Rough figures, taken from calculations and perturbed at random.

With approximate r²SCAN, the ΔE_seg (bulk Si → interface) for the Ge/Si(110) heterojunction with Bi on an interfacial Ge or Si site (1.59×10¹⁴ cm⁻²) is about 0.0 eV.
The value we adopt for the approximate r²SCAN E_f^vac of Sn migration by the vacancy mechanism in Ni (Fm-3m, fcc, on Ni's site, paired with a vacancy of Ni) is 2.13 eV.
Method: approximate r²SCAN; property: (3−/5−) level relative to the valence band maximum; structure: Ta on Hf's site next to a vacancy of O in HfZrO4 (Pc, an ordered alloy) (remark: some electrons of Ta_Hf–v_O(-5) may be the host's own; Ta_Hf–v_O(-5) may not be converged); value: 4.95 eV.
When TaNi2 on β-Ga2O3(001) (remark: this method failed its lab check) is treated with approximate r2SCAN with HSE06 band edges, the Ec − EF at the interface is about 0.69 eV.
